- NaSr3SbO6 [R-3c]: ML-r²SCAN vibrational free energy at 1000 K -265 meV/atom
- CaNbGe2O7 [C2]: ML-r²SCAN vibrational free energy at 1000 K -212 meV/atom